Values estimated by a neural network for known or invented materials (not simulated directly).

ML-HSE06 run on trigonal Mn2Co2Te3Se3 (P-3m1) finished: estimated energy band gap = 0.00 eV
ML-r²SCAN run on Sn in hcp Co at 500 K finished: Gibbs free energy of grain boundary segregation = -0.57 eV
ML-r²SCAN run on orthorhombic MoRu6Ga5 (Immm) finished: G = 106 GPa
ML-r²SCAN+U+rVV10 run on hexagonal NaVO(SeO3)2 (P6_3/m) finished: ΔH_f = -1.53 eV atom⁻¹